The following values are all machine-learning estimates of the named functional's results, rather than calculations or measurements. Some random noise has been added.

At the estimated r2SCAN+rVV10 level, the film-substrate work of separation (including relaxation, with the impurity remaining on the surface where it is more stable) for an overlayer of Mo(110) on CrB-type NbB(111) with 0.60 ML of H at the buried interface (remark: this method has passed no lab check, and failed one on pairs that react) is 3.6 J/m².
Using estimated r2SCAN, we find that the film-substrate work of separation (including relaxation, with the impurity remaining on the surface where it is more stable) for the W(110)/X1 oxyorthosilicate-type La2SiO5(-101) interface after the addition of 4.8 atoms of Cl per square nanometre (remark: not checked against measurements) is 0.11 J/m².
For a system consisting of the Ag(111)/orthorhombic perovskite-type LaGaO3(010) stack with 6.6e14 atoms/cm² of B between the layers (remark: not checked against measurements), the estimated r2SCAN relaxed work of adhesion is about 0.6 J/m².
At the estimated r2SCAN level, the impurity-modified work of separation for Cu(001)/Ti-ended aluminium diboride-type TiB2(0001) with an amount of N equivalent to 1/2 ML between film and substrate (remark: not checked against measurements) is about 2.15 J/m².
Evaluating the relaxed separation work for Mg(0001) on rock salt-type MgO(001) with B at 6.2 atoms per nm² between them (remark: not checked against measurements) with estimated r2SCAN gives about 0.3 J/m2.
Evaluating the work of separation after relaxation for an interface holding Zr impurities at 5.7e14 cm⁻² between K(110) and GaN(10-10) (wurtzite structure) (remark: not checked against measurements) with estimated r2SCAN gives 0.59 J/m².
For the relaxed interfacial work of separation of the CoAl(110)/MoB2(01-12) (rhombohedral MoB2 structure) interface after the addition of 1.4e15 Cr atoms per square centimetre (remark: this method has passed no lab check, and failed one on pairs that react), estimated r2SCAN+rVV10 yields 4.3 J/m².
The work of adhesion (energy per area to part the interface into relaxed surfaces, leaving the impurity where the energy is lower) for the Cu(111)/La2SiO5(100) (X1 oxyorthosilicate structure) junction incorporating 7.6e14 C atoms per square centimetre (remark: not checked against measurements), according to estimated r2SCAN, is 0.4 J/m².
